# ML estimates for materials that may not exist

Co4Pt5Ga (P4/mmm) by ML-r2SCAN -> predicted VBM–CBM gap 0.0 eV